Neural-network predictions for possibly hypothetical materials (not first-principles results):

GeTi3O8 (P3_221), native titanium interstitial (Ti_i)
functional: ML-r2SCAN with HSE06 band edges
remark: further charges may be stable
(0/+1) level relative to the valence band maximum: 4.52 eV

Ga3AlN4 (I-42m), Si on Al's site
functional: ML-r2SCAN with HSE06 band edges
remark: further charges may be stable
(0/+1) level relative to the valence band maximum: 3.65 eV

orthorhombic Ca2Ge, substitutional lanthanum impurity at the calcium site (La_Ca)
functional: ML-r2SCAN with HSE06 band edges
remark: further charges may be stable
(0/+1) level relative to the valence band maximum: 0.70 eV

NaBiS2 (Ccc2), sodium-on-sulfur antisite defect (Na_S)
functional: ML-r2SCAN+rVV10 with HSE06 band edges
remark: further charges may be stable
(0/+1) level relative to the valence band maximum: 1.51 eV

KH2SeI (R-3), I vacancy
functional: ML-HSE06
remark: further charges may be stable
(0/+1) level relative to the valence band maximum: 3.15 eV

SrCuScSe3 (P21/m), Si on Sr's site
functional: ML-DD-RSH-CAM
remark: further charges may be stable
(0/+1) level relative to the valence band maximum: 0.65 eV

SmAgSe2 (P-421m), interstitial Sm
functional: ML-HSE06
remark: further charges may be stable; 4f levels left out
(0/+1) level relative to the valence band maximum: 1.83 eV

SrZn(CO3)2 (R-3), native zinc interstitial (Zn_i)
functional: ML-HSE06
remark: further charges may be stable
(0/+1) level relative to the valence band maximum: 3.88 eV

SrWO4 (P4/nbm), S on O's site
functional: ML-HSE06
remark: further charges may be stable
(0/+1) level relative to the valence band maximum: 1.52 eV

Y2Zr2O7 (C2/m), substitutional nitrogen impurity at the oxygen site (N_O)
functional: ML-r2SCAN with HSE06 band edges
remark: further charges may be stable
(0/+1) level relative to the valence band maximum: 1.83 eV

C5H10 (P2_1/c), native hydrogen interstitial (H_i)
functional: ML-r2SCAN with HSE06 band edges
remark: further charges may be stable
(0/+1) level relative to the valence band maximum: 3.82 eV

Cu2ZnSiS4 (Pmn2_1), substitutional aluminum impurity at the silicon site (Al_Si)
functional: ML-r2SCAN with HSE06 band edges
remark: further charges may be stable
(0/+1) level relative to the valence band maximum: 0.01 eV

ordered BaSe0.8S0.2 (Immm), substitutional bromine impurity at the selenium site (Br_Se)
functional: ML-r2SCAN+rVV10 with HSE06 band edges
remark: further charges may be stable
(0/+1) level relative to the valence band maximum: 2.81 eV

Mg2ZnSe2S (Cmc2_1), substitutional lithium impurity at the zinc site (Li_Zn)
functional: ML-DD-RSH-CAM
remark: further charges may be stable
(0/+1) level relative to the valence band maximum: 0.46 eV

MgAs4 (P4_12_12), substitutional oxygen impurity at the arsenic site (O_As)
functional: ML-DD-RSH-CAM
remark: further charges may be stable
(0/+1) level relative to the valence band maximum: 0.33 eV

Ba2Be4Al9V3S18 (I4mm), vacant sulfur site (Va_S)
functional: ML-HSE06
remark: further charges may be stable
(0/+1) level relative to the valence band maximum: 0.89 eV

keutschite (AgCu2AsS4), native sulfur interstitial (S_i)
functional: ML-HSE06
remark: further charges may be stable
(0/+1) level relative to the valence band maximum: 0.41 eV

CuSr2O3 (R-3m), copper-on-strontium antisite defect (Cu_Sr)
functional: ML-DD-RSH-CAM
remark: further charges may be stable
(0/+1) level relative to the valence band maximum: 1.52 eV

Bi2TeS2 (R3m), Fe on Bi's site
functional: ML-r2SCAN+rVV10 with HSE06 band edges
remark: further charges may be stable
(0/+1) level relative to the valence band maximum: 0.27 eV

Ca3(PO4)2 (R-3m), substitutional praseodymium impurity at the calcium site (Pr_Ca)
functional: ML-DD-RSH-CAM
remark: further charges may be stable; 4f levels left out
(0/+1) level relative to the valence band maximum: 7.90 eV

Ge(NpO3)2 (Pa-3), vacant oxygen site (Va_O)
functional: ML-r2SCAN with HSE06 band edges
remark: further charges may be stable
(0/+1) level relative to the valence band maximum: 2.08 eV

K3Sc(BO3)2 (Pnnm), K vacancy
functional: ML-DD-RSH-CAM
remark: further charges may be stable
(0/+1) level relative to the valence band maximum: 1.02 eV

Li3SbO4 (P2/c), substitutional silicon impurity at the antimony site (Si_Sb)
functional: ML-r2SCAN with HSE06 band edges
remark: further charges may be stable
(0/+1) level relative to the valence band maximum: 1.25 eV

SrAl2O4 (P63), Cr on Al's site
functional: ML-r2SCAN with HSE06 band edges
remark: further charges may be stable
(0/+1) level relative to the valence band maximum: 3.56 eV